Estimated by a model fitted to DFT

ferroelectric orthorhombic HfO2, pair made of a silicon atom occupying a hafnium lattice site and a bromine atom occupying an oxygen lattice site
functional: estimated HSE
remark: shallow levels aren't counted
ε(3+/+) − E_v: 0.8 eV

corundum (Al2O3), pair made of a gallium atom occupying an aluminum lattice site and a boron atom occupying an aluminum lattice site
functional: estimated HSE
E_bind (neutral defects, positive means attraction): 0.12 eV

diamond cubic Si (Fd-3m), interstitial H next to interstitial Na
functional: ML-estimated HSE
E_bind (neutral defects, positive means attraction): 1.5 eV

AlN, pair made of an yttrium atom occupying an aluminum lattice site and a sulfur atom occupying a nitrogen lattice site
functional: ML-estimated HSE
E_bind ((S_N–Y_Al) (q = 0) formed from S_N (q = 0) + Y_Al (q = 0), positive means attraction): 0.17 eV

ZnO, vacancy-mediated phosphorus diffusion on the zinc sublattice, q=+1
functional: estimated r²SCAN
migration barrier: 2.6 eV

diamond-cubic Ge (Fd-3m), Si on Ge's site next to interstitial Cu
functional: ML-estimated HSE
E_bind ((Si_Ge–Cu_i) (q = +1) formed from Si_Ge (q = 0) + Cu_i (q = +1), positive means attraction): 0.04 eV

Si3N4 (P63/m), In migration by the interstitial mechanism, β-phase, charge +3
functional: ML-predicted HSE
migration barrier: 0.23 eV

beta-Ga2O3, pair made of an oxygen self-interstitial and the lithium interstitial
functional: ML-HSE
E_bind (neutral defects, positive means attraction): 1.56 eV

zinc-blende SiC, pair made of the chromium interstitial and a fluorine atom occupying a silicon lattice site
functional: ML-estimated HSE
remark: shallow levels aren't counted
ε(3+/2+) − E_v: 0.24 eV

monoclinic ZrO2, pair made of a vacancy on the zirconium sublattice and a calcium atom occupying a zirconium lattice site
functional: ML-HSE
E_bind (n-type limit, E_F = E_c, positive means attraction): -1.05 eV

2H-WS2, pair made of a silicon atom occupying a tungsten lattice site and a niobium atom occupying a tungsten lattice site
functional: ML-predicted HSE
E_bind (neutral defects, positive means attraction): -0.04 eV

MgO (Fm-3m), Ga on O's site next to interstitial vanadium (V, which isn't a vacancy)
functional: ML-HSE
remark: shallow levels aren't counted
ε(4+/3+) − E_v: 1.61 eV